formula  space group  theory  electron mass (along c) [m_e]
rhombohedral BeHF  R-3m, no. 166  ML-r2SCAN+rVV10  1.33
Sc6TeO12  P-31m  ML-r2SCAN meta-GGA  2.57
MgF2  Pbca  ML-r2SCAN meta-GGA  0.53
triclinic Rb3Sr3CaY3Po10  P1, no. 1  ML-r2SCAN+rVV10  0.62